Output of a DFT surrogate:

Within ML-HSE06, a-Al-Si-Y-O (cation ratio Al:Si:Y = 52:43:5) (remark: a learned potential made the glass) is found to have an estimated gap with tail states of 5.64 eV.
a-Si26.8Y11.5O43.9N17.9 was studied in ML-HSE06 (remark: a learned potential made the glass), where its estimated gap with tail states equals 4.61 eV.
Within ML-HSE06, a-Se-Si-As (12 at.% Si and 10 at.% As, balance Se) (remark: a learned potential made the glass) is found to have an estimated gap without tail states of 2.39 eV.
a-Si-Al-Sr-O (cation ratio Si:Al:Sr = 86:9:5) was studied in ML-r2SCAN (remark: a learned potential made the glass), where its estimated gap with tail states equals 4.76 eV.
Within ML-r2SCAN+D3, a-Te-As-Se-Si (32 at.% As, 8 at.% Se and 4 at.% Si, balance Te) (remark: a learned potential made the glass) is found to have an estimated gap without tail states of 1.08 eV.
a-Al-Ta-Si-O (cation ratio Al:Ta:Si = 46:41:13) was studied in ML-r2SCAN (remark: a learned potential made the glass), where its estimated gap with tail states equals 3.78 eV.
a-Se-As-S-Si (34 at.% As, 18 at.% S and 6 at.% Si, balance Se) was studied in ML-HSE06 (remark: a learned potential made the glass), where its estimated gap without tail states equals 2.43 eV.
Within ML-HSE06, a-S-Ge-Si (24 at.% Ge and 11 at.% Si, balance S) (remark: a learned potential made the glass) is found to have an estimated gap without tail states of 3.06 eV.
amorphous Ge26B20Se46Te8 was studied in ML-HSE06 (remark: a learned potential made the glass), where its estimated gap without tail states equals 2.09 eV.
amorphous Sc39Si33Al20Ti8 oxynitride with 12% N was studied in ML-r2SCAN (remark: a learned potential made the glass), where its estimated gap with tail states equals 2.93 eV.
Within ML-r2SCAN+D3, a-Si-S-Ge-Ga (34 at.% S, 14 at.% Ge and 13 at.% Ga, balance Si) (remark: a learned potential made the glass) is found to have an estimated gap without tail states of 1.65 eV.
a-(Ga0.94La0.06)2O3 was studied in ML-r2SCAN (remark: a learned potential made the glass), where its estimated gap with tail states equals 3.21 eV.
a-S-Se-Ge-Ga (22 at.% Se, 16 at.% Ge and 15 at.% Ga, balance S) was studied in ML-HSE06 (remark: a learned potential made the glass), where its estimated gap without tail states equals 2.48 eV.
Within ML-HSE06, a-Se-Ge-Sb (23 at.% Ge and 12 at.% Sb, balance Se) (remark: a learned potential made the glass) is found to have an estimated gap without tail states of 2.25 eV.
Within ML-r2SCAN, a-Ti-Ge-Al-O (cation ratio Ti:Ge:Al = 61:31:8) (remark: a learned potential made the glass) is found to have an estimated gap with tail states of 3.00 eV.
Within ML-r2SCAN+D3, a-Se-Ge-Te (40 at.% Ge and 13 at.% Te, balance Se) (remark: a learned potential made the glass) is found to have an estimated gap without tail states of 1.36 eV.
Within ML-HSE06, a-Al15.2Si12.6Ta5.4La2.9O60.1N3.8 (remark: a learned potential made the glass) is found to have an estimated gap with tail states of 4.68 eV.
Within ML-HSE06, a-Se-As (17 at.% As, balance Se) (remark: a learned potential made the glass) is found to have an estimated gap without tail states of 2.16 eV.
Within ML-r2SCAN+D3, amorphous Sb31Se69 (remark: a learned potential made the glass) is found to have an estimated gap without tail states of 1.02 eV.
Within ML-HSE06, a-Sc21.2Si17.3O51.7N9.8 (remark: a learned potential made the glass) is found to have an estimated gap with tail states of 4.49 eV.
Within ML-r2SCAN, a-Si-Sc-Ta-Ti-O (cation ratio Si:Sc:Ta:Ti = 88:5:4:3) (remark: a learned potential made the glass) is found to have an estimated gap with tail states of 4.15 eV.
a-Mg-Si-Y-O (cation ratio Mg:Si:Y = 50:41:9) was studied in ML-r2SCAN (remark: a learned potential made the glass), where its estimated gap with tail states equals 4.32 eV.
amorphous Si40Y25Mg23La12 oxide was studied in ML-r2SCAN (remark: a learned potential made the glass), where its estimated gap with tail states equals 4.46 eV.
Within ML-r2SCAN, a-Ga-Ta-Al-O (cation ratio Ga:Ta:Al = 52:43:5) (remark: a learned potential made the glass) is found to have an estimated gap with tail states of 3.74 eV.
a-S-Sb-As-Al (27 at.% Sb, 22 at.% As and 12 at.% Al, balance S) was studied in ML-r2SCAN+D3 (remark: a learned potential made the glass), where its estimated gap without tail states equals 1.48 eV.
a-Y-Si-La-O (cation ratio Y:Si:La = 51:46:3) was studied in ML-r2SCAN (remark: a learned potential made the glass), where its estimated gap with tail states equals 4.58 eV.
Within ML-HSE06, a-Se-Te-Sb-Ge (25 at.% Te, 21 at.% Sb and 12 at.% Ge, balance Se) (remark: a learned potential made the glass) is found to have an estimated gap without tail states of 1.72 eV.
a-Al-Si-Sr-O (cation ratio Al:Si:Sr = 69:16:15) was studied in ML-HSE06 (remark: a learned potential made the glass), where its estimated gap with tail states equals 5.25 eV.
a-As-S-Ge (31 at.% S and 18 at.% Ge, balance As) was studied in ML-HSE06 (remark: a learned potential made the glass), where its estimated gap without tail states equals 1.96 eV.
a-Se-Si (35 at.% Si, balance Se) was studied in ML-r2SCAN+D3 (remark: a learned potential made the glass), where its estimated gap without tail states equals 2.41 eV.
a-Si23.6Y12.2Al2.3O48.3N13.6 was studied in ML-HSE06 (remark: a learned potential made the glass), where its estimated gap with tail states equals 4.71 eV.
Within ML-r2SCAN+D3, a-Se-Si-Ga (28 at.% Si and 5 at.% Ga, balance Se) (remark: a learned potential made the glass) is found to have an estimated gap without tail states of 2.25 eV.